Estimates, from a fitted model

For each compound: ML-estimated coefficient of thermal conductivity [W/mK]; ML-estimated heat of formation [eV/atom]; ML-estimated melting temperature T_m [K]
K3ErGe2O7 (space group P63/mcm), 1.89 -2.46 1550
GdRhBi, 4.30 -0.82 1543
AgSbO<sub>2</sub>, 1.34 -0.99 944
Ag<sub>1.7</sub>Cu<sub>0.3</sub>GeS<sub>3</sub>, 0.269 -0.30 959
Li<sub>13</sub>Ge<sub>4</sub>, 7.6 -0.36 1056
LaGaSe<sub>2</sub>O, 1.68 -2.07 1375
Li<sub>2</sub>BeSnTe<sub>4</sub>, 3.09 -0.59 981
AlGaSb2 (space group I-42d), 18.2 -0.24 1037
Eu<sub>2</sub>Cu<sub>4</sub>P<sub>3</sub> (space group P-62m), 6.9 -0.76 1373
Sc<sub>1.84</sub>FeGa<sub>0.16</sub>S<sub>4</sub>, 2.80 -1.61 1697
SrYb2Sb4PtO15, 3.31 -2.22 1689
Ba<sub>3</sub>Hf<sub>2</sub>Te<sub>7</sub>, 0.54 -1.50 1606
TiCuSb, 6.7 -0.38 1394
ZrFeSe<sub>3</sub>, 2.34 -1.05 1422
Ru2S3 (space group R-3c), 10.4 -0.54 1514
GdCuAs, 4.76 -0.97 1708
Mg<sub>2</sub>Ge<sub>0.17</sub>Si<sub>0.83</sub>, 4.24 -0.25 1332
Bi3W4O10F5, 3.39 -2.06 979
SnCaO2, 3.88 -2.36 1407
YbZn<sub>2</sub>Bi<sub>2</sub>, 1.92 -0.41 1037
TiYSn, 8.2 -0.65 1975
LiY<sub>0.51</sub>Lu<sub>0.49</sub>F<sub>4</sub>, 4.18 -4.04 1142
Sr<sub>6</sub>Yb<sub>3</sub>Sb<sub>7</sub>, 1.13 -1.20 1608
Mn<sub>0.97</sub>Fe<sub>0.02</sub>Mg<sub>0.005</sub>C<sub>0.8</sub>Ge<sub>0.2</sub>O<sub>3</sub>, 3.36 -1.85 1280